# Approximate values from a learned model for known or invented materials (not calculations)

We ran ML-r²SCAN on copper antimony disulfide in #156 and found that its hole effective mass m$_{h}$* is 1.1 m0.
We ran ML-r²SCAN on Ti$_{0.67}$Mo$_{0.16}$Si$_{0.13}$W$_{0.04}$ metallic glass (remark: a learned potential made the glass) and found that its formation energy per atom (E$_{form}$) is -0.1 eV per atom.
We ran ML-r²SCAN on Ca3Au on amorphous ZrO2 with 2 O/nm² between them (remark: a learned potential made the glass) and found that its unrelaxed W$_{ad}$ is 3.3 J/m².
We ran ML-r2SCAN with HSE06 band edges on a substitutional O impurity at the F site (OF) in scheelite-type SrZnF$_{4}$ (at the defect's most favorable μ limit) (remark: further charges may be stable) and found that its formation energy (E$_{F}$ = E$_{g}$/2) is 1.7 eV.
When Cs$_{2}$BeGeTe$_{4}$ in #9 is calculated with ML-HSE, the predicted bandgap energy is 1.4 eV.
When GaAs0.8125P0.1875/In0.5Ga0.5As on GaAs(001) is calculated with ML-HSE06 + SOC (remark: this method failed a lab check), the conduction band discontinuity ΔE$_{c}$ (positive if higher in the second layer) is -0.5 eV.
When a-Ni$_{0.69}$N$_{0.15}$Al$_{0.11}$B$_{0.05}$ is calculated with ML-r²SCAN (remark: a learned potential made the glass), the material density is 7.4 g cm⁻³.
We ran ML-HSE06 + SOC on the AlAsSb (Sb content 25%)/GaAsP (P content 43.75%) heterojunction, strained to InP (001) (remark: this method failed a lab check) and found that its valence band discontinuity ΔE$_{v}$ (positive if higher in the first layer) is -0.3 eV.
When ScMgIr2Ga4 in Amm2 is calculated with ML-r²SCAN, the B$_{0}$ is 122 GPa.
When monolayer SnS2 on Zn(0001) is calculated with ML-r2SCAN+rVV10 with HSE06 band edges (remark: this method failed a lab check), the electron injection barrier is 0.2 eV.
We ran ML-r²SCAN on Ti$_{3}$Ir$_{2}$ZnO in #227 and found that its B$_{0}$ is 219 GPa.
We ran ML-r²SCAN on BaSr2Sn2O7 in P42/mnm and found that its predicted bandgap energy is 2.8 eV.
When amorphous Si15Ge21Se64 is calculated with ML-r2SCAN+rVV10 (remark: a learned potential made the glass), the formation energy per atom (E$_{form}$) is -0.3 eV per atom.
When GaSb (110) with a Mo$_{8}$P$_{5}$ overlayer is calculated with ML-r2SCAN with HSE06 band edges (remark: this method failed a lab check), the electron injection barrier is 0.4 eV.
We ran ML-r2SCAN+rVV10 on amorphous Ta50Zn43Hf7 oxide (remark: a learned potential made the glass) and found that its Young's modulus is 97 GPa.
When Ti$_{3}$AgZn$_{2}$ in #123 is calculated with ML-r²SCAN, the ħω_p is 3.8 eV.